Output of a DFT surrogate (not calculations)

[ML-r2SCAN+rVV10] Ni(CH3)2(BH4)2 (Pbcn, #60): energy separation to the next conduction band of the same spin = 0.01 eV
[ML-r2SCAN] SrV2O6 (P21/c): position of the strongest infrared absorption band = 499 cm-1
[ML-r2SCAN] Mn4Ta3Sc9B16 (Pmmn, #59): real permittivity ε′ at 633 nm = 5.3
[ML-r2SCAN] NpBa2Ag3O6 (C2/m, #12): E(VB) − E(VB−1) in the spin channel of the valence-band maximum = 0.138 eV
[ML-r2SCAN] KGaSe2O6 (Pnma, #62): predicted change in the smallest direct energy gap per unit volumetric strain = -3.38 eV
[ML-r2SCAN+rVV10] RhNdCa (I4mm, #107): fraction of daylight transmitted by a 10-nm-thick film = 36.6 %
[ML-r2SCAN] SnCdSrO4 (Imma, #74): m_e* along c = 0.31 m_e
[ML-r2SCAN+rVV10 shifted to the HSE06 gap] Fr3HF2 (I4/mmm, #139): RI at 589 nm (along c) = 1.69
[ML-r2SCAN] RbNaS2H2 (P-1, #2): predicted smallest direct gap = 3.69 eV
[ML-r2SCAN+rVV10] RhSbS4 (P-1, #2): minimum lattice thermal conductivity = 0.590 W m-1 K-1
[ML-r2SCAN] CuBi3SiSe7 (P6_3, #173), at 300 K: tunnelling contribution as a percentage of thermal conductivity = 19.8
[ML-r2SCAN and HSE06] LiNpO5C (I-43m, #217): maximum longitudinal g coefficient = 84 mV m/N
[ML-r2SCAN] GaRhLa3 (C2/m, #12): unscreened free-electron (Drude) plasma energy = 2.35 eV
[ML-r2SCAN] Pd3Mg4 (R-3m, #166): intensity reflection coefficient at 450 nm = 56.5 %
[ML-r2SCAN+rVV10 with HSE06 band edges] MgHgZn2Se4 (I-42m), Fe on Mg's site, in the growth that favours it most (remark: further charges may be stable): defect formation energy ΔH_D,q (q = -1, E_F = E_V) = 2.51 eV
[ML-r2SCAN+rVV10] K(110)/Mo2N(100) (anti-anatase type): equilibrium interface separation d_eq = 2.86 Å
[ML-r2SCAN] AlScY (P2_1/m, #11): longitudinal acoustic velocity = 5.48 km/s
[ML-r2SCAN] RhNi2Zr (P4/mmm, #123): magnetic energy difference ΔE = E_other − E_FM (lowest-energy other order) = 15 meV per magnetic atom
[ML-r2SCAN] AlAs3O9 (Cc, #9), at 300 K: anharmonic linewidth/frequency (heat-capacity-weighted, %) = 1.82
[ML-r2SCAN + spin-orbit coupling] RaCaZr8(AsO4)12 (P-1): magnitude of the valence-band spin splitting = 0.00 meV
[ML-r2SCAN] Ir2LaB2C (I4/mmm, #139): maximum plasma frequency = 5.20 eV
[ML-HSE06] barium tetragermanate-type BaSi4O9 (P321, #150), Ta substituting for Si (TaSi) (remark: further charges may be stable): trap depth E_c − E_t (1+/0) = 1.62 eV
[ML-r2SCAN] GaZnAgO3 (Cm, #8): constant-volume specific heat capacity at 298 K = 0.414 J g⁻¹ K⁻¹
[ML-HSE06] ZnCdS2(31-3) (Cm, #8), from the bulk band edges: CBM depth below vacuum = 4.08 eV